At the ML-r2SCAN+rVV10 with HSE06 band edges level, Al₃Sc(111) on top of ThO₂(110) shows a Schottky barrier to the conduction band of 2.32 eV.
At the ML-r2SCAN+rVV10 with HSE06 band edges level, Ag(001) on top of AlN(11−20) shows a Schottky barrier to the conduction band of 2.97 eV.
At the ML-r2SCAN+rVV10 with HSE06 band edges level, Sb(0001) on top of SrO-terminated SrTiO₃(001) shows a Schottky barrier to the conduction band of 2.34 eV.
According to ML-r2SCAN+rVV10 with HSE06 band edges, Y(0001) on top of Y₂O₃(110) has a Schottky barrier to the conduction band of 1.10 eV.
According to ML-r2SCAN+rVV10 with HSE06 band edges, RuAl(110) on top of β-gallia-type Ga₂O₃(100) has a Schottky barrier to the conduction band of 0.32 eV.
According to ML-r2SCAN+rVV10 with HSE06 band edges, Ag(001) on top of K-terminated KMgF₃(001) has a Schottky barrier to the conduction band of 5.30 eV.
According to ML-r2SCAN+rVV10 with HSE06 band edges, Ir(111) on LiCl(001) (rock salt structure) has a Schottky barrier to the conduction band of 4.62 eV.
At the ML-r2SCAN+rVV10 with HSE06 band edges level, Ru(0001) on SrSnO3(001) (orthorhombic perovskite structure) shows a Schottky barrier to the conduction band of 0.33 eV.